# A fitted model's guesses for real and hypothetical materials (not first-principles results)

Br in the Ag matrix (T = 700 K) was studied in ML-r²SCAN, where its ΔG_seg at grain boundaries equals -0.51 eV.

Within ML-r²SCAN+rVV10 with HSE06 band edges, the Ca4As2O(001) [I4/mmm]/CuGaSe2(101) [I-42d] heterojunction is found to have a VBO (Ca4As2O relative to CuGaSe2) of 0.38 eV.

Within ML-r²SCAN with HSE06's shift, amorphous As69In19Zr12 oxide (remark: a learned potential made the glass; this method failed a lab check) is found to have a predicted Tauc bandgap E_g of 4.31 eV.

MgGe3Si2 (Imm2, no. 44) was studied in ML-r²SCAN, where its r2SCAN plasma frequency equals 2.31 eV.